Q: What does ML-r2SCAN give for a dilute Al solute in Zn (P63/mmc)?
A: The ΔH_sol (elemental solute reference) is 0.12 eV.